Surrogate-model predictions

crystal	symmetry	case	theory	remark	result
ordered Hf0.5Zr0.5O2	Pc	defect pair of Sc incorporated on the Zr sublattice and W incorporated on the Zr sublattice (ScZr–WZr), ordered alloy	ML-predicted HSE06 hybrid DFT	-	pairing energy (Sc(Zr)⁻¹ + W(Zr)⁻¹ ⇌ (Sc(Zr)–W(Zr))⁻², positive = bound) -0.1 eV
hexagonal boron nitride	-	defect pair of Cl incorporated on the N sublattice and Si incorporated on the B sublattice (ClN–SiB)	surrogate HSE06 hybrid DFT	shallow levels aren't counted	E(+1/−1) - E_VBM 4.79 eV
zinc-blende ZnTe	-	interstitial Co diffusion, neutral	estimated r2SCAN meta-GGA	-	migration barrier 0.31 eV
4H-silicon carbide	P6_3mc	defect pair of the C self-interstitial and an interstitial Na atom (C(i)–Na(i))	ML-predicted HSE06 hybrid DFT	shallow levels aren't counted	E(+3/+2) - E_VBM 0.32 eV
α-quartz germanium dioxide	-	interstitial vanadium diffusion, neutral	estimated r2SCAN meta-GGA	-	migration barrier 0.77 eV
zinc-blende AlAs	F-43m	In on Al's site next to Sr on Al's site	ML-predicted HSE06 hybrid DFT	shallow levels aren't counted	E(0/−1) - E_VBM 0.53 eV
diamond cubic Si	Fd-3m	interstitial Cu next to interstitial O	estimated HSE06 hybrid DFT	-	pairing energy (Cu(i)⁰ + O(i)⁰ ⇌ (Cu(i)–O(i))⁰, positive = bound) 0.24 eV
cubic yttrium oxide	Ia-3	defect pair of N incorporated on the O sublattice and W incorporated on the Y sublattice (NO–WY)	ML-HSE06 hybrid DFT	-	pairing energy (N(O)⁺¹ + W(Y)⁺³ ⇌ (N(O)–W(Y))⁺⁴, positive = bound) 0.31 eV
ZB gallium arsenide	-	defect pair of Sb incorporated on the Ga sublattice and an interstitial Cr atom (Sb(Ga)–Cr(i))	ML-HSE06 hybrid DFT	-	pairing energy (Sb(Ga)⁺² + Cr(i)⁺¹ ⇌ (Sb(Ga)–Cr(i))⁺³, positive = bound) -0.58 eV
antiferrodistortive strontium titanate	-	defect pair of Sc incorporated on the Ti sublattice and W incorporated on the Ti sublattice (ScTi–WTi)	estimated HSE06 hybrid DFT	shallow levels aren't counted	E(+1/0) - E_VBM 3 eV
2H-molybdenum disulfide	-	defect pair of Re incorporated on the Mo sublattice and an interstitial vanadium atom	ML-predicted HSE06 hybrid DFT	-	pairing energy (n-type limit, E_F = E_c, positive = bound) 0.59 eV
wurtzite AlN	P63mc	B on Al's site next to interstitial Ni	ML-predicted HSE06 hybrid DFT	shallow levels aren't counted	E(0/−1) - E_VBM 5.36 eV
anatase titanium dioxide	-	diffusion of Ti-site Ca via Ti vacancies, -6 charge state	ML-predicted HSE06 hybrid DFT	-	migration barrier 2.18 eV
2H-tungsten diselenide	-	defect pair of Nb incorporated on the W sublattice and Ti incorporated on the W sublattice (NbW–TiW)	ML-predicted HSE06 hybrid DFT	-	pairing energy (E_F = E_v + E_g/2, positive = bound) -0.61 eV
ferroelectric orthorhombic hafnium oxide	-	defect pair of P incorporated on the O sublattice and Y incorporated on the Hf sublattice (PO–YHf)	estimated HSE06 hybrid DFT	-	pairing energy (P(O)⁺⁵ + Y(Hf)⁻¹ ⇌ (P(O)–Y(Hf))⁺⁴, positive = bound) 1.11 eV
α-quartz silica	-	defect pair of Cu incorporated on the Si sublattice and an interstitial Na atom (Cu(Si)–Na(i))	ML-predicted HSE06 hybrid DFT	-	pairing energy (Cu(Si)⁻² + Na(i)⁺¹ ⇌ (Cu(Si)–Na(i))⁻¹, positive = bound) 2.92 eV